Estimates, from a fitted model

# ML-estimated Debye temperature [K]
WMn2 (Fd-3m, #227) | 404
SmMn2Ge1.5Si0.5 | 368
Ga0.82Co22.18B6 | 451
Fe0.78V1.22Ta | 355
Imma AgB15 | 1104
SrCaAg2SbAs | 226
Sr2Ba0.97Zn0.03O3 | 359
SrNi5Sb3 | 286
Pb1.9Bi0.1Pd | 156
LaOAs4Ti2 | 308
Y6Pt23 | 258
Cd2Sn | 176
Sm3Al5O12 | 638
Hf0.08Zr0.92Zn2 | 330
Na7B3 | 262
Gd2Ni4.25Dy12.75 | 172